Machine-learning estimates, not calculations

[surrogate r2SCAN+rVV10] cubic V3Sn(110)/bcc vanadium(110) interface: ideal work of separation (W_sep) = 5.16 J m⁻²
[surrogate r2SCAN+rVV10] cubic BaNbO3(100)/tetragonal Hf3Te2(001) interface: ideal work of separation (W_sep) = 0.85 J m⁻²
[surrogate r2SCAN+rVV10] orthorhombic Pt2Ge3(100)/rock-salt thorium monophosphide (100) interface: ideal work of separation (W_sep) = 2.13 J m⁻²
[surrogate r2SCAN+rVV10] anti-ThCr2Si2-type La2BiO2(101)/orthorhombic Sr2SnS4(010) interface (remark: this method failed a lab check: work of separation): ideal work of separation (W_sep) = 1.09 J m⁻²
[surrogate r2SCAN+rVV10] paraelectric barium aluminate (0001)/hexagonal beryllium oxide (10-10) interface: ideal work of separation (W_sep) = 2.15 J m⁻²
[surrogate r2SCAN+rVV10] Cmcm NbB(010) on Pmn21 Cu3AsS4(110) (remark: this method failed a lab check: work of separation): ideal work of separation (W_sep) = 3.08 J m⁻²
[surrogate r2SCAN+rVV10] Pm-3m TbMg(100) on P42/mnm V8N(100): ideal work of separation (W_sep) = 3.31 J m⁻²
[surrogate r2SCAN+rVV10] bcc niobium(111)/hexagonal Ti2InN(0001) interface: ideal work of separation (W_sep) = 4.01 J m⁻²
[surrogate r2SCAN+rVV10] C15 LuIr2(110)/tetragonal niobium phosphide (103) interface: ideal work of separation (W_sep) = 3.81 J m⁻²
[surrogate r2SCAN+rVV10] β-Ta2N(10-10)/tetragonal MnIr(112) interface: ideal work of separation (W_sep) = 4.23 J m⁻²
[surrogate r2SCAN+rVV10] B2 TiRe(110)/fcc rhodium(110) interface: ideal work of separation (W_sep) = 5.41 J m⁻²
[surrogate r2SCAN+rVV10] tetragonal MnPd(110)/hexagonal cadmium sulfide (10-10) interface (remark: this method failed a lab check: work of separation): ideal work of separation (W_sep) = 1.28 J m⁻²
[surrogate r2SCAN+rVV10] bcc molybdenum(111)/cubic carbon(111) interface (remark: this method failed a lab check: work of separation): ideal work of separation (W_sep) = 5.65 J m⁻²
[surrogate r2SCAN+rVV10] P4/nmm Bi2OS2(001) on Fm-3m Na2O(110): ideal work of separation (W_sep) = 0.56 J m⁻²
[surrogate r2SCAN+rVV10] hexagonal niobium gallium carbide (0001)/MAX-phase Zr2InN(0001) interface: ideal work of separation (W_sep) = 4.29 J m⁻²
[surrogate r2SCAN+rVV10] cubic gallium arsenide (110)/tetragonal SrAu2O4(110) interface: ideal work of separation (W_sep) = 1.84 J m⁻²
[surrogate r2SCAN+rVV10] A15 trichromium silicide (100)/cubic erbium antimonide (100) interface: ideal work of separation (W_sep) = 2.82 J m⁻²
[surrogate r2SCAN+rVV10] rhombohedral PdCoO2(01-12)/monoclinic zirconium tritelluride (001) interface: ideal work of separation (W_sep) = 0.75 J m⁻²
[surrogate r2SCAN+rVV10] Fm-3m Ni(111) on I4/mcm Mo5Ge3(110): ideal work of separation (W_sep) = 3.91 J m⁻²
[surrogate r2SCAN+rVV10] tin(100) on top of disilicon dinitride oxide (110) (sinoite type) (remark: this method failed its lab check): separation work = 1.08 J m⁻²
[surrogate r2SCAN+rVV10] P63/mmc Os(0001) on Im-3m Li(111): ideal work of separation (W_sep) = 2.73 J m⁻²
[surrogate r2SCAN+rVV10] Cmc21 Si2N2O(100) on R-3 MgTiO3(01-12): ideal work of separation (W_sep) = 3.19 J m⁻²
[surrogate r2SCAN+rVV10] orthorhombic Ru4Si3(010)/orthorhombic Sr2Sn(001) interface (remark: this method failed a lab check: work of separation): ideal work of separation (W_sep) = 1.88 J m⁻²
[surrogate r2SCAN+rVV10] half-Heusler LiAlSi(110)/cubic rubidium auride (110) interface: ideal work of separation (W_sep) = 0.97 J m⁻²
[surrogate r2SCAN+rVV10] β′-NbRu(101)/rock-salt indium monotelluride (110) interface: ideal work of separation (W_sep) = 2.35 J m⁻²
[surrogate r2SCAN+rVV10] P63/mmc Ta4AlC3(0001) on C2/m Ni3Sn4(100): ideal work of separation (W_sep) = 3.85 J m⁻²
[surrogate r2SCAN+rVV10] tetragonal titanium hydride (101)/monoclinic indium niobate (010) interface (remark: this method failed a lab check: work of separation): ideal work of separation (W_sep) = 1.58 J m⁻²
[surrogate r2SCAN+rVV10] hexagonal tungsten mononitride (10-10)/orthorhombic calcium bromide (010) interface (remark: this method failed a lab check: work of separation): ideal work of separation (W_sep) = 0.27 J m⁻²
[surrogate r2SCAN+rVV10] body-centered tetragonal indium(101)/tetragonal dinickel boride (101) interface: ideal work of separation (W_sep) = 2.67 J m⁻²
[surrogate r2SCAN+rVV10] CuAu(101) on top of B-ended scandium diboride (0001) (aluminium diboride type) (remark: this method has passed no lab check, and failed one on pairs that react): separation work = 3.4 J m⁻²
[surrogate r2SCAN+rVV10] hexagonal tantalum diboride (0001)/cubic cesium hexafluorogermanate (111) interface (remark: this method failed a lab check: work of separation): ideal work of separation (W_sep) = 0.32 J m⁻²
[surrogate r2SCAN+rVV10] zinc-blende beryllium telluride (110)/rhombohedral boron(11-20) interface: ideal work of separation (W_sep) = 1.2 J m⁻²